Machine-learning estimates, not calculations

When a tetragonal Zr$_9$S$_2$ (001)/tetragonal Ti$_5$Si$_4$ (001) stack is calculated with ML-r²SCAN+rVV10, the work of separation is 4 J/m².
When a cubic YbHg (100)/rhombohedral Bi$_2$Te$_2$S (0001) stack is calculated with ML-r²SCAN+rVV10 (remark: this method failed a lab check: work of separation), the work of separation is 1.9 J/m².
When P4/mmm FePt(100) on Pm-3m NbRh3(111) is calculated with ML-r²SCAN+rVV10, the work of separation is 4.2 J/m².
When a bcc chromium (110)/orthorhombic Fe$_3$Al$_2$Si$_4$ (010) stack is calculated with ML-r²SCAN+rVV10, the work of separation is 3.3 J/m².
We ran ML-r²SCAN+rVV10 on an orthorhombic FeAl$_3$Si$_2$ (110)/rhombohedral aluminum fluoride (0001) stack (remark: this method failed a lab check: work of separation) and found that its work of separation is 0.9 J/m².
We ran ML-r²SCAN+rVV10 on a tetragonal AlGaAs$_2$ (100) [zincblende (110)]/1:2 ordered perovskite barium magnesium niobate (10$\bar{1}$2) stack and found that its work of separation is 1.2 J/m².
When a tetragonal Ba$_2$Nb$_5$O$_9$ (001)/trigonal zirconium ditelluride (0001) stack is calculated with ML-r²SCAN+rVV10, the work of separation is 1.1 J/m².
When an orthorhombic Pt$_3$Ge$_2$ (100)/rhombohedral aluminum fluoride (11$\bar{2}$0) stack is calculated with ML-r²SCAN+rVV10 (remark: this method failed a lab check: work of separation), the work of separation is 0.4 J/m².